Surrogate-model predictions

With surrogate HSE06, we obtain for the Ga_La-Al_La associate in A-type lanthanum oxide a binding energy for Al_La× + Ga_La′′ -> (Al_La–Ga_La)′′ (positive if bound) of 0.27 eV. Calculations on the Ge_W-Al_W associate in 2H-tungsten diselenide [P63/mmc, no. 194] with estimated HSE06 yield a binding energy for Al_W′ + Ge_W′ -> (Al_W–Ge_W)′′ (positive if bound) of -0.06 eV. With surrogate HSE06, we obtain for the Se_O-N_O associate in m-hafnium oxide a binding energy for N_O••• + Se_O•• -> (N_O–Se_O)••••• (positive if bound) of 1.35 eV. With ML-HSE06, we obtain for the Sn_C-H_C associate in diamond (carbon) a binding energy for neutral pair from neutral constituents (positive if bound) of 5.34 eV.